# Neural-network predictions for known or invented materials

Calculations on the (110) surface of RaCaOS [I-4m2] with ML-r2SCAN yield an ionisation energy of 3.93 eV. Calculations on the (11-24) surface of ZnPtO3 [P-31c] with ML-r²SCAN+rVV10 yield an ionisation energy of 6.17 eV. Calculations on the EuTa2WS6 (10-10) surface [P-6, hexagonal] with ML-r2SCAN yield an ionisation energy of 3.69 eV. Calculations on the Ba2InPaO6 (110) surface [Fm-3m, cubic] with ML-r2SCAN yield an ionisation energy of 5.43 eV. Calculations on the Ge3CO8 (20-21) surface [P3221, trigonal] with ML-r2SCAN yield an ionisation energy of 7.78 eV. Calculations on the (11-1) surface of Be15In2Ge15N32 [P1] with ML-r2SCAN yield an ionisation energy of 5.72 eV. Calculations on the KSeF6 (01-12) surface [R-3m, rhombohedral] with ML-r2SCAN yield an ionisation energy of 7.22 eV. Calculations on the In3VO7 (110) surface [C2, monoclinic] with ML-r2SCAN yield an ionisation energy of 7.05 eV.